Estimates for ideal, clean interfaces

- F-43m BeTe(111)B on Fm-3m CeO2(111): surrogate r2SCAN+rVV10 work of separation 1.08 J/m²
- film of Y4C5(100) on hexagonal MoTe2(0001): surrogate r2SCAN+rVV10 (remark: this method failed a lab check: work of separation) work of separation 0.93 J/m²